Properties predicted by machine learning for materials that may not exist (not first-principles results)

Compound, Space group, Case, Theory, Remark, Result
AuCuPt4, I4/mmm, -, ML-r²SCAN, -, plasma energy in r2SCAN 5.96 eV
W-doped Al at 550 K, -, -, ML-r²SCAN, -, free energy of segregation to grain boundaries -0.36 eV
cubic NSc (1 1 0), Fm-3m, from the bulk band edges, ML-r²SCAN, -, ionization potential 3.63 eV
monoclinic Al2MgMn6O23Si2Zn4, C2/c, -, ML-r²SCAN, -, estimated band gap 0.84 eV
In0.75Al0.25As0.9375Sb0.0625/Ge interface on GaAs(001), -, -, ML-HSE06 with spin–orbit coupling, this method failed a lab check, hole barrier from the first layer into the second -0.31 eV
monoclinic AgF3O8Pr2S2, C2/c, -, ML-r²SCAN, -, electronic permittivity 2.94
glassy In0.67Ge0.25Te0.08, -, -, ML-r2SCAN+rVV10, a learned potential made the glass, Young's modulus 43.2 GPa
"monoclinic ZrO2(110) covered by rhombohedral ScBO3(10-11), coincidence cell 2", -, -, ML-r2SCAN+rVV10, this method failed a lab check, work of separation 1.77 J/m²
trigonal GeIn2Se2, P-3m1, -, ML-r²SCAN, -, estimated band gap 0.43 eV
rhombohedral Ca6Cu3FePd2V6, R3m, -, ML-r²SCAN, -, shear modulus 26.6 GPa
hexagonal GeNTi2, P63/mmc, "nitrogen vacancy diffusion, path: the easiest", ML-r2SCAN on a learned potential's paths, -, migration barrier 2.68 eV
glassy Al0.51Bi0.22Si0.17Mg0.1O1.53, -, -, ML-r2SCAN+rVV10, a learned potential made the glass, formation energy -2.74 eV/atom
Zr-doped Ta at 500 K, -, -, ML-r²SCAN, -, free energy of segregation to grain boundaries -0.54 eV
amorphous Zr52Hf26Nb22 oxynitride with 28% N, -, -, ML-r2SCAN+rVV10, a learned potential made the glass, Young's modulus 148 GPa
PbHf0.25Ge0.75O3/PbTi0.75Ge0.25O3 interface on SrTiO3(001), -, -, an ML model of a dielectric-dependent hybrid with spin–orbit coupling, this method failed a lab check, hole barrier from the first layer into the second -0.32 eV
cubic HgRbTeTl, F-43m, -, ML-r2SCAN and r2SCAN+rVV10, -, static dielectric constant 20.1
cubic Au3Sm3Ta4, I-43d, "neutral v_Au, Au-rich", ML-r2SCAN+rVV10, -, formation energy 2.60 eV
monoclinic Ge3SnTe8, P21, -, ML-r2SCAN and r2SCAN+rVV10, -, electronic permittivity 13.3
CsTcO4, Pbcn, (210) surface, ML-r2SCAN+rVV10, -, surface energy 0.21 J/m2
a-SiO2/Au3Tl interface, -, -, ML-r²SCAN, a learned potential made the glass, unrelaxed work of separation 0.10 J/m²
monoclinic BiCa8Ge2, C2/m, -, ML-r²SCAN, -, formation energy -0.53 eV/atom
CaSc3O3N, Pm-3m, (110) surface, ML-r²SCAN, -, surface energy 1.34 J/m2
BaTcO3, C2/m, -, ML-r²SCAN, -, shear modulus 52 GPa
"a-ZrO2/crystalline Al3TaN4 interface, with 4.5 O/nm² at the interface", -, -, ML-r²SCAN, a learned potential made the glass, unrelaxed work of separation 5.40 J/m²